Estimated by a model fitted to DFT

tetragonal zirconia, N–vacancy pair moving on the O sublattice, singly positive; estimated r2SCAN; migration barrier 1.12 eV
corundum alumina, As–vacancy pair moving on the O sublattice, singly positive; ML-predicted r2SCAN; migration barrier 3.07 eV
quartz (silica) (space group P3₂21, trigonal), Hf on the Si site next to Te on the O site; estimated HSE06 (remark: shallow levels aren't counted); charge-state transition level (1-/2-) under the CBM 0.26 eV
periclase (magnesium oxide), Al on the Mg site next to Ti on the Mg site; surrogate HSE06 (remark: shallow levels aren't counted); charge-state transition level (1+/0) referenced to the VBM 6.47 eV
β-silicon nitride, interstitial Y diffusion, triply positive; ML-estimated HSE06; migration barrier 0.3 eV
h-boron nitride (space group P6₃/mmc, hexagonal), Nb on the B site next to a Cr interstitial; ML-estimated HSE06 (remark: shallow levels aren't counted); charge-state transition level (2+/1+) referenced to the VBM 1.82 eV
diamond (carbon), Cl at a substitutional site next to a Co interstitial; ML-HSE06; E_bind (isolated defects minus complex) for neutral pair from neutral constituents 3.2 eV
4H-SiC (space group P63mc), Bi on Si's site next to interstitial H; estimated HSE06 (remark: shallow levels aren't counted); charge-state transition level (0/2-) referenced to the VBM 2.97 eV
cuprous oxide (Cu₂O) (space group Pn3̄m, cubic), Al on the Cu site next to As on the O site; ML-predicted HSE06; E_bind (isolated defects minus complex) for neutral pair from neutral constituents 1.62 eV
cubic yttrium oxide, Sc on the Y site next to a K interstitial; ML-HSE06 (remark: shallow levels aren't counted); charge-state transition level (1+/0) referenced to the VBM 5.06 eV
germanium-I, As at a substitutional site next to Pt at a substitutional site; ML-HSE06 (remark: shallow levels aren't counted); charge-state transition level (1+/0) referenced to the VBM 0.24 eV
disilicon dinitride oxide (Si₂N₂O) (space group Cmc2₁, orthorhombic), C on the N site next to a Li interstitial; ML-HSE06; E_bind (isolated defects minus complex) for C_{N}¹⁻ + Liᵢ¹⁻ ⇌ (C_{N}-Liᵢ)²⁻ -0.36 eV